formula	symmetry	case	functional	remark	result
La3Al2Au3Ge	Amm2	-	ML-r2SCAN	-	Debye temperature 220 K
Y2In5ZnB2	P4/mbm	-	ML-r2SCAN	-	imaginary dielectric function ε_2 (interband only) at 3 eV 16
tetragonal Hf2ZrSi2	P4/mbm, tetragonal	-	ML-r2SCAN	-	net magnetization 0.00 μB/atom
orthorhombic In8AlBi2	Immm, orthorhombic	-	ML-r2SCAN	-	worst-axis ρ_0λ 18 ×10⁻¹⁶ Ω m²
SrZrAl6	Pbca	-	ML-r2SCAN	-	elastic stiffness C12 42 GPa
triclinic Mg6V16Zn42InAg7	P1, triclinic	-	ML-r2SCAN	-	bulk modulus (K) 95 GPa
(10-17) rhombohedral BRh2F9 surface	R3m, rhombohedral	from the bulk band edges	ML-r2SCAN	-	E_vac − E_CBM 6.5 eV
hexagonal Hf6MgSb2	P-62m, hexagonal	-	ML-r2SCAN	-	rms electron group velocity at E_F 3.8 ×10⁵ m/s
hexagonal ordered Ti3Zn0.5Cd1.5B4	P6mm, hexagonal	-	ML-r2SCAN	-	spectral extent of optical hyperbolicity 0.00 eV
orthorhombic TmAgSe2	P212121, orthorhombic	-	ML-r2SCAN and HSE06	-	ω_LO,max 213 cm-1
rhombohedral Mn2Ti3Sb(PO4)6	R3, rhombohedral	-	ML-r2SCAN+U shifted to the HSE06 gap	-	optical anisotropy Δn (589 nm) 0.10
orthorhombic ScAg5Zn2	Amm2, orthorhombic	-	ML-r2SCAN	-	reflectance (λ = 550 nm) 62 %
Co2TiIn	P63/mmc	-	ML-r2SCAN	-	magnetic polarization J 0.00 T
Ba2Sr3Mg8Zn12O25	P3m1	-	ML-r2SCAN	-	e⁻ polaron eff. mass 0.5 mₑ
CuPd(110) bonded to potassium chloride (001)	-	-	ML-r2SCAN+rVV10	this method failed a lab check	wetting angle 137 deg
Al0.3125Ga0.6875P/Al0.0625Ga0.9375P on GaAs0.125P0.875(001)	-	-	ML-HSE06 with spin–orbit coupling	-	predicted band gap E_g of Al0.3125Ga0.6875P 2.2 eV
monoclinic Sr3In4Ga10O23	C2, monoclinic	-	ML-r2SCAN shifted to the HSE06 gap	-	optical anisotropy Δn (589 nm) 0.04
orthorhombic Y2Zn2O5	Pnma, orthorhombic	-	ML-HSE06	-	index of refraction 1.9
tetragonal Au2NiAl	P4/mmm, tetragonal	-	ML-r2SCAN	-	density 14 g cm⁻³
VPdTe5	Cmcm	-	ML-r2SCAN+rVV10	-	ε′(633 nm) 2
Fe3CoAs4	Pm	-	ML-r2SCAN	-	lowest plasma frequency ω_p 1.3 eV
monoclinic Ba2Pt2Zn3B	Cm, monoclinic	-	ML-r2SCAN	-	unscreened intraband plasma energy 3.5 eV
Ba9Sr3Mo4N16	P21	-	ML-r2SCAN shifted to the HSE06 gap	-	predicted optical absorption onset relative to E_g 0.17 eV
Ag7PdF12	R-3	-	ML-r2SCAN	-	mean imaginary part of the interband dielectric function from 800 to 2500 nm 3